Machine-learning estimates for known or invented materials (not first-principles results):

Q: What does ML-r²SCAN+rVV10 give for the (20-1) facet of CsTeTl in C2/m, #12?
A: The ionization potential (IP) is 3.40 eV.

Task: estimate the ML-r²SCAN result for Ca3MgRh8 in R3m, #160.
Answer: formation energy -0.38 eV atom⁻¹

Task: estimate the ML-r²SCAN+rVV10 result for SrS (100) [Fm-3m] with a Nb2AlC (0001) [P6_3/mmc] overlayer (remark: this method failed a lab check).
Answer: W_sep 1.23 J m⁻²

Q: What does ML-r²SCAN+rVV10 give for a neutral Te vacancy (V_Te) in CsCuGd2Te4 in C2/m, #12 (Te-rich)?
A: The defect formation energy is 3.53 eV.